ML-r²SCAN predicts that Y$_{6}$Ag$_{5}$Al [Cmmm] has an ω$_{p}$ of 3.33 eV.
ML-r²SCAN gives LuPdIn [P$\bar{6}$2m] an ω$_{p}$ of 4.05 eV.
ML-r²SCAN predicts that LaCuGa11 [C2/m] has an ω$_{p}$ of 6.20 eV.
ML-r²SCAN gives Ce$_{2}$B$_{5}$ [P4$_{2}$/mmc] an ω$_{p}$ of 1.52 eV.